Surrogate-model predictions

Task: estimate the estimated r2SCAN+rVV10 result for PtSn(10-10)/Co<sub>2</sub>Al<sub>9</sub>(101).
Answer: work per unit area to separate the interface into two free surfaces 2.32 J m⁻²

Task: estimate the estimated r2SCAN+rVV10 result for TaNi<sub>2</sub>(001)/Co<sub>2</sub>Si(100).
Answer: work per unit area to separate the interface into two free surfaces 5.3 J m⁻²

Task: estimate the estimated r2SCAN+rVV10 result for P63/mmc Ru(0001) on I-42d ZnSnP2(101) (remark: this method failed a lab check: work of separation).
Answer: work per unit area to separate the interface into two free surfaces 2.7 J m⁻²

Q: What does estimated r2SCAN+rVV10 give for AgAlSe<sub>2</sub>(101)/cubic CuI(100)?
A: The work per unit area to separate the interface into two free surfaces is 0.41 J m⁻².

Q: What does estimated r2SCAN+rVV10 give for Mn<sub>2</sub>Au(001)/Pd<sub>3</sub>Te<sub>2</sub>(110)?
A: The work per unit area to separate the interface into two free surfaces is 2.77 J m⁻².

Task: estimate the estimated r2SCAN+rVV10 result for Pm-3m Sr3SnO(100) on Pnma Ru2Si(001).
Answer: work per unit area to separate the interface into two free surfaces 2.12 J m⁻²

Q: What does estimated r2SCAN+rVV10 give for YB<sub>12</sub>(100)/La<sub>4</sub>Ti<sub>3</sub>O<sub>12</sub>(10-14) (remark: this method failed a lab check: work of separation)?
A: The work per unit area to separate the interface into two free surfaces is 1.52 J m⁻².

Q: What does estimated r2SCAN+rVV10 give for YSi(010)/hexagonal ZnS(10-10) [4H polytype] (remark: this method failed a lab check: work of separation)?
A: The work per unit area to separate the interface into two free surfaces is 1.59 J m⁻².

Q: What does estimated r2SCAN+rVV10 give for Fd-3m LiGa(110) on I-42m Cu2ZnSiTe4(110) (remark: this method failed a lab check: work of separation)?
A: The work per unit area to separate the interface into two free surfaces is 0.98 J m⁻².

Q: What does estimated r2SCAN+rVV10 give for Pd(110)/Co<sub>2</sub>MnSi(211)?
A: The work per unit area to separate the interface into two free surfaces is 4.65 J m⁻².

Q: What does estimated r2SCAN+rVV10 give for P6/mmm YSi2(11-20) on Fm-3m Ca(111)?
A: The work per unit area to separate the interface into two free surfaces is 1.85 J m⁻².

Q: What does estimated r2SCAN+rVV10 give for In(101)/CeO<sub>2</sub>(111) (remark: this method failed a lab check: work of separation)?
A: The work per unit area to separate the interface into two free surfaces is 0.85 J m⁻².

Task: estimate the estimated r2SCAN+rVV10 result for FePt(001)/FeGa<sub>3</sub>(001) (remark: this method failed a lab check: work of separation).
Answer: work per unit area to separate the interface into two free surfaces 3.68 J m⁻²

Q: What does estimated r2SCAN+rVV10 give for Lu(0001)/Cu<sub>2</sub>ZnSiS<sub>4</sub>(010) (remark: this method failed a lab check: work of separation)?
A: The work per unit area to separate the interface into two free surfaces is 1.88 J m⁻².

Q: What does estimated r2SCAN+rVV10 give for NiAl(110) on ZrSi(210) (FeB structure) (remark: this method has passed no lab check, and failed one on pairs that react)?
A: The reversible work per unit area to separate the interface into two free surfaces is 2.8 J m⁻².

Q: What does estimated r2SCAN+rVV10 give for Os(10-11)/GaAs(110) (remark: this method failed a lab check: work of separation)?
A: The work per unit area to separate the interface into two free surfaces is 3.17 J m⁻².

Q: What does estimated r2SCAN+rVV10 give for P63/mmc Mg(10-11) on P63/mmc Ti2AlC(0001)?
A: The work per unit area to separate the interface into two free surfaces is 2.58 J m⁻².

Task: estimate the estimated r2SCAN+rVV10 result for V<sub>2</sub>O<sub>5</sub>(001)/4H SiC(0001)A.
Answer: work per unit area to separate the interface into two free surfaces 2.17 J m⁻²

Q: What does estimated r2SCAN+rVV10 give for HfB<sub>12</sub>(111)/Ru(10-11)?
A: The work per unit area to separate the interface into two free surfaces is 5.79 J m⁻².

Task: estimate the estimated r2SCAN+rVV10 result for YZn(100)/Mo<sub>2</sub>C(101).
Answer: work per unit area to separate the interface into two free surfaces 3.83 J m⁻²

Task: estimate the estimated r2SCAN+rVV10 result for I4/mcm Ta2Ni(211) on Cmcm Pd3S(110).
Answer: work per unit area to separate the interface into two free surfaces 4.81 J m⁻²

Task: estimate the estimated r2SCAN+rVV10 result for NiAl(110) on a TiO2-terminated BaTiO<sub>3</sub>(001) substrate (remark: this method failed a lab check: a work of adhesion's change between two substrates).
Answer: reversible work per unit area to separate the interface into two free surfaces 1.62 J m⁻²

Task: estimate the estimated r2SCAN+rVV10 result for Ba<sub>2</sub>ZnAs<sub>2</sub>(010)/Sr<sub>3</sub>SiO(100).
Answer: work per unit area to separate the interface into two free surfaces 0.72 J m⁻²

Task: estimate the estimated r2SCAN+rVV10 result for BAs(110)/MgSb<sub>2</sub>O<sub>6</sub>(001).
Answer: work per unit area to separate the interface into two free surfaces 2.71 J m⁻²